Estimated by a model fitted to DFT

When Be in place of one Hf atom next to a La atom occupying a Zr site in HfZrO4 (Pc) (an ordered alloy) is calculated with surrogate HSE06 (remark: shallow levels aren't counted), the thermodynamic charge transition level (0/-1) from the valence band is 1.06 eV.

When Sn substituting for Al paired with the Al vacancy in α-Al2O3 (R-3c) is calculated with estimated HSE06 (remark: shallow levels aren't counted), the thermodynamic charge transition level (-2/-4) from the valence band is 6.94 eV.

We ran ML-predicted HSE06 on titanium at a hafnium site next to substitutional tungsten on the hafnium sublattice in ferroelectric orthorhombic HfO2 (remark: shallow levels aren't counted) and found that its -6/-8 ionization level above the VBM is 6.03 eV.

We ran ML-estimated HSE06 on the first-neighbour pair formed by Ta at a site normally held by Al and one Hf atom in place of a host Al atom in wurtzite AlN (remark: shallow levels aren't counted) and found that its +3/+2 thermodynamic level (from VBM) is 2.77 eV.